| Formula | Symmetry | Case | Functional | Remark | Result |
|---|---|---|---|---|---|
| V15TaZn24O64 | No. 8 | neutral vanadium vacancy, V-rich growth conditions | ML-r2SCAN | - | formation energy 12.05 eV |
| W2YCsO8 | No. 15 | - | ML-r2SCAN and HSE06 | - | εs 12.8 |
| Cu4V5Li3O13 | No. 160 | - | ML-r2SCAN | without LO-TO splitting | highest phonon wavenumber at q = 0 (without LO–TO splitting) 738 cm^-1 |
| a-Nb0.81Ge0.19O2.405 | - | - | ML-r2SCAN | a learned potential made the glass | total dielectric constant (electronic + ionic) 18.6 |
| IrMgTeO6 | No. 163 | single Ir ↔ Te site swap, charge: 0 | ML-r2SCAN | - | formation energy of a pair of neighbouring anti-site defects 1.13 eV |
| Ba3Fe3SbSi2O14 | P321 | - | ML-r2SCAN+U | - | bulk modulus 95 GPa |
| CdZn2Er3K3O9 | No. 14 | - | ML-r2SCAN | - | hole effective mass 2.33 mₑ |
| Lu2Sm4O9 | No. 12 | - | ML-r2SCAN | - | modulus of rigidity (G) 66 GPa |